Task: estimate the ML-r²SCAN with HSE06 band edges result for an As-on-P substitution (As_P) in orthorhombic mercury lead phosphide HgPbP₁₄ (space group Pnma) (growth conditions most conducive to defect formation) (remark: further charges may be stable).
Answer: formation energy (E_F = E_g/2) 0.01 eV

Task: estimate the ML model of the study of a defect (r²SCAN+rVV10, against HSE06's band edges) result for a P-on-S substitution (P_S) in orthorhombic Si₂H₂S₃ (space group Pnma) (remark: further charges may be stable).
Answer: energy of formation of the defect with the Fermi energy at the gap centre, in the growth limit that favours it 1.42 eV

Q: What does ML-r²SCAN with HSE06 band edges give for a Pt-on-Mg substitution (Pt_Mg) in monoclinic Mg₃CuIr₂Se₂O₆ (space group C2) (growth conditions most conducive to defect formation) (remark: further charges may be stable)?
A: The formation energy (E_F = E_g/2) is 1.58 eV.

Q: What does ML-r²SCAN+rVV10 with HSE06 band edges give for a Ti-on-Ta substitution (Ti_Ta) in triclinic Li₂Dy₇Ta₂₁PtS₄₅ (space group P1) (growth conditions most conducive to defect formation) (remark: further charges may be stable)?
A: The formation energy (E_F = E_g/2) is 0.11 eV.

Q: What does ML-r²SCAN with HSE06 band edges give for a F-on-O substitution (F_O) in Aurivillius-phase strontium bismuth niobium oxide (space group Cmc2₁) (growth conditions most conducive to defect formation) (remark: further charges may be stable)?
A: The formation energy (E_F = E_g/2) is -0.66 eV.

Q: What does ML-r²SCAN with HSE06 band edges give for a P vacancy defect (Vac_P) in cubic Ag₃Sn₂Si₃P₆ (space group I-43m) (growth conditions most conducive to defect formation) (remark: further charges may be stable)?
A: The formation energy (E_F = E_g/2) is 1.40 eV.

Task: estimate the ML-r²SCAN with HSE06 band edges result for As on the Al site (As_Al) in monoclinic calcium aluminum arsenide Ca₃Al₂As₄ (space group C2/c) (growth conditions most conducive to defect formation) (remark: further charges may be stable).
Answer: formation energy (E_F = E_g/2) 1.18 eV

Q: What does ML-r²SCAN+rVV10 with HSE06 band edges give for Te on K's site in K2HgTe (space group Fm-3m) (in the growth that favours it most) (remark: further charges may be stable)?
A: The formation energy (E_F = E_g/2) is 1.61 eV.

Q: What does ML-r²SCAN with HSE06 band edges give for F on Se's site in Sc6SeO12 (space group R-3) (in the growth that favours it most) (remark: further charges may be stable)?
A: The formation energy (E_F = E_g/2) is 6.12 eV.

Task: estimate the ML model of the study of a defect (r²SCAN, against HSE06's band edges) result for interstitial As in Al12C3N8 (space group R3m) (remark: further charges may be stable).
Answer: energy of formation of the defect with the Fermi energy at the gap centre, in the growth limit that favours it 6.34 eV

Q: What does an ML model of the study of a defect (r²SCAN+rVV10, against HSE06's band edges) give for a native Se interstitial (Seᵢ) in tetragonal Ba₂HfSe₂S₂ (space group I4/mmm) (remark: further charges may be stable)?
A: The energy of formation of the defect with the Fermi energy at the gap centre, in the growth limit that favours it is 1.44 eV.

Q: What does ML-r²SCAN+rVV10 with HSE06 band edges give for an O-on-P substitution (O_P) in orthorhombic rubidium sodium nickel phosphide RbNaNiP₂ (space group Cmcm) (growth conditions most conducive to defect formation) (remark: further charges may be stable)?
A: The formation energy (E_F = E_g/2) is 2.17 eV.